Q: What does ML-r2SCAN+rVV10 give for Ru₂Si (010)/Mg₃NF₃ (100)?
A: The interface dipole is 1.8 eV.

Task: estimate the ML-r2SCAN+rVV10 result for SrRuO₃ (010)/YCuO₂ (11-20), lattice match 3.
Answer: interface dipole 1.3 eV

Q: What does ML-r2SCAN+rVV10 give for PbS (100)/CaSc₂O₄ (100)?
A: The interface dipole is 1.0 eV.

Q: What does ML-r2SCAN+rVV10 give for ZnIn₂Se₄ (100)/BAs (110)?
A: The interface dipole is 0.4 eV.

Task: estimate the ML-r2SCAN+rVV10 result for BaZnO₂ (0001)/CaSc₂O₄ (001).
Answer: interface dipole -0.6 eV

Task: estimate the ML-r2SCAN+rVV10 result for Sb₂Se₃ (100)/AgInSe₂ (110).
Answer: interface dipole -0.6 eV

Task: estimate the ML-r2SCAN+rVV10 result for trigonal La₂O₃ (0001)/RbHoSe₂ (10-14).
Answer: interface dipole -0.3 eV

Task: estimate the ML-r2SCAN+rVV10 result for BeS (110)/RbNdS₂ (0001), lattice match 2.
Answer: interface dipole 1.4 eV

Task: estimate the ML-r2SCAN+rVV10 result for TiC (100)/tetragonal BaTiO₃ (110).
Answer: interface dipole 0.8 eV

Task: estimate the ML-r2SCAN+rVV10 result for Bi₁₂SiO₂₀ (100)/InS (010).
Answer: interface dipole -2.1 eV

Q: What does ML-r2SCAN+rVV10 give for NbIr₃ (111)/SrS (100)?
A: The interface dipole is 2.8 eV.

Q: What does ML-r2SCAN+rVV10 give for GeSe (001)/InSe (0001) (P6₃/mmc)?
A: The interface dipole is 0.0 eV.